Machine-learning estimates, not calculations

Task: estimate the ML-estimated r²SCAN+rVV10 result for a CuZn(110)/Mo-terminated cubic perovskite-type strontium molybdate(IV) (001) stack (remark: this method has passed no lab check, and failed one on pairs that react).
Answer: work of separation (WoS) 1.6 J/m²

Task: estimate the ML-estimated r²SCAN+rVV10 result for Pm-3m TbMg(100) on P-3m1 MgI2(01-11) (remark: this method failed a lab check: work of separation).
Answer: work of interfacial separation 1.1 J/m²

Task: estimate the ML-estimated r²SCAN+rVV10 result for R-3 In6WO12(0001) on P-3m1 CaO2H2(0001).
Answer: work of interfacial separation 0.5 J/m²

Task: estimate the ML-estimated r²SCAN+rVV10 result for hexagonal tungsten carbide (112̄0)/B3 aluminum antimonide (110) (remark: this method failed a lab check: work of separation).
Answer: work of interfacial separation 2.1 J/m²